K9CrSn2O12 [C2] by ML-r2SCAN+U and HSE06 => sub-gap reflectivity R 0.0608
CeAlZr₄ intermetallic [No. 187] by ML-DFT-r2SCAN => spin polarisation P(EF) 10 %
Sc₃Ru intermetallic [No. 70] by ML-DFT-r2SCAN => atomisation energy per atom 4.97 eV atom⁻¹
GdSc2Be4B38 [P-31m] by ML-r2SCAN+rVV10 => net magnetization 0.034 μ_B/atom
PtCoAl₃ intermetallic [No. 11] by ML-DFT-r2SCAN => plasma frequency along the direction where it is highest 4.62 eV
Gd₃SbO₃ [No. 12] by ML-DFT-r2SCAN => phonon free energy Fph(100 K) 37.3 meV/atom
(101̄) MgMnAs₂O₈ surface [No. 11], from the bulk band edges by ML-DFT-HSE06 => E_vac − E_CBM 6.25 eV
cobalt osmium fluoride CoOsF₆ [No. 144], temperature: 300 K by ML-r2SCAN+U => cutoff frequency for 50% of the phonon heat transport 45.6 cm⁻¹